Predictions of a model fitted to DFT for possibly hypothetical materials (not simulated directly):

[ML-r²SCAN+U+rVV10] trigonal Ti2SeO6(11-1) slab [P-31m]: specific surface energy = 0.64 J/m^2
[ML-r²SCAN] monoclinic Ti16B3(010) slab [C2/c]: specific surface energy = 2.13 J/m^2
[ML-r²SCAN] Sr2ZnGe3 [Fmmm], (010) surface: specific surface energy = 0.83 J/m^2
[ML-r²SCAN+rVV10] rhombohedral LiNaSbAsO6(01-12) slab [R3]: specific surface energy = 1.09 J/m^2
[ML-r²SCAN] HfMn2Si2 [I4/mmm], (310) surface: specific surface energy = 1.97 J/m^2
[ML-RPBE] triclinic SiP5Pd20(001) slab [P1]: specific surface energy = 0.95 J/m^2
[ML-r²SCAN+rVV10] trigonal ordered CdSe0.75Te0.25(10-11) slab [P3_221]: specific surface energy = 0.43 J/m^2
[ML-r²SCAN] tetragonal Re2In3Mg(001) slab [P-4m2]: specific surface energy = 0.90 J/m^2
[ML-r²SCAN] LaBS2 [C2/c], (001) surface: specific surface energy = 0.42 J/m^2
[ML-r²SCAN] ScMg2Bi2 [P-3m1], (0001) surface: specific surface energy = 0.40 J/m^2
[ML-r²SCAN] monoclinic CrSc5N4(11-2) slab [C2/m]: specific surface energy = 1.33 J/m^2
[ML-r²SCAN+rVV10] cubic Th4CdTe3(321) slab [Im-3m]: specific surface energy = 1.03 J/m^2
[ML-r²SCAN] monoclinic In2BiO5(40-1) slab [C2/c]: specific surface energy = 0.77 J/m^2
[ML-r²SCAN] tetragonal In4Ca(001) slab [I4/mmm]: specific surface energy = 0.51 J/m^2
[ML-r²SCAN+rVV10] monoclinic MgCl6(010) slab [C2/m]: specific surface energy = 0.17 J/m^2
[ML-GGA-PBEsol] Ca5Ni5As6Se4 [P3m1], (10-11) surface: specific surface energy = 0.72 J/m^2